Estimated by a model fitted to DFT

1. orthorhombic yttrium fluoride, vacancy-assisted diffusion of substitutional sulfur on fluorine sites, q = 0: surrogate HSE migration barrier 1.15 eV
2. alpha-quartz SiO2 in P3221, Fe on Si's site next to a vacancy of O: ML-predicted HSE binding energy of the complex for Fe_Si× + V_O•• → (Fe_Si–V_O)•• (isolated defects minus complex) 1.48 eV
3. YOF in R-3m, Fe migration by the vacancy mechanism, rhombohedral, on Y's site, paired with a vacancy of Y, charge -3: ML-predicted r²SCAN migration barrier 2.89 eV
4. zinc-blende indium phosphide in F4̄3m, lithium-gallium pair (Li_In–Ga_P): ML-predicted HSE binding energy of the complex for Ga_P• + Li_In′ → (Ga_P–Li_In)× (isolated defects minus complex) 1.81 eV
5. diamond cubic silicon in Fd3̄m, complex of vanadium at an interstitial site and substitutional aluminum: ML-estimated HSE binding energy of the complex for neutral pair from neutral constituents (isolated defects minus complex) 1.69 eV
6. cubic Sc2O3 in Ia-3, F on O's site next to In on Sc's site: ML-predicted HSE binding energy of the complex for F_O• + In_Sc× → (F_O–In_Sc)• (isolated defects minus complex) 0.08 eV
7. IGZO (InGaZnO₄) in P2/m, strontium-calcium pair (Sr_Ga–Ca_Ga), ordered arrangement of the alloy atoms: ML-predicted HSE binding energy of the complex for Fermi energy at the conduction band edge (isolated defects minus complex) -0.37 eV
8. hafnon (hafnium silicate), vacancy-cadmium pair (V_Si–Cd_Hf): ML-predicted HSE (remark: shallow levels aren't counted) transition level ε(-/0) measured from the VBM 1.17 eV